Estimates from a network trained on simulations for possibly hypothetical materials (not calculations)

When a CaGeN2(001)/cubic CuI(100) junction is calculated with ML-r2SCAN+rVV10 (remark: this method failed a lab check), the work of separation is 1.4 J/m².

When an InGaAs2(100) [zincblende (110)]/AlInAs2(100) [zincblende (110)] junction, fit 3 is calculated with ML-r2SCAN+rVV10 (remark: this method failed a lab check), the work of separation is 1.8 J/m².

When a KAgO(110)/cubic La2O3(110) junction is calculated with ML-r2SCAN+rVV10 (remark: this method failed a lab check), the work of separation is 0.7 J/m².

When a LaOCl(001)/SrWO4(001) junction is calculated with ML-r2SCAN+rVV10 (remark: this method failed a lab check), the work of separation is 0.8 J/m².

When Pm-3m TbHg(111) on Pm-3m CsBr(110) is calculated with ML-r2SCAN+rVV10 (remark: this method failed a lab check), the work of separation is 0.6 J/m².

We ran ML-r2SCAN+rVV10 on a PdAs2(100)/CuGaS2(101) junction (remark: this method failed a lab check) and found that its work of separation is 0.8 J/m².

When a PbBrF(001)/Lu(0001) junction is calculated with ML-r2SCAN+rVV10 (remark: this method failed a lab check), the work of separation is 1.6 J/m².

When I4/mmm In(110) on Fm-3m PbS(110) is calculated with ML-r2SCAN+rVV10 (remark: this method failed a lab check), the work of separation is 0.7 J/m².

When a MgCN2(11-20)/PdHg(111) junction is calculated with ML-r2SCAN+rVV10 (remark: this method failed a lab check), the work of separation is 0.8 J/m².

When a monoclinic Ga2O3(100)/BiOF(001) junction is calculated with ML-r2SCAN+rVV10 (remark: this method failed a lab check), the work of separation is 0.7 J/m².

We ran ML-r2SCAN+rVV10 on a PdSi(011)/cubic ZrO2(111) junction (remark: this method failed a lab check) and found that its work of separation is 1.1 J/m².

We ran ML-r2SCAN+rVV10 on a MgAg(110)/YCu5(10-10) junction (remark: this method failed a lab check) and found that its work of separation is 2.3 J/m².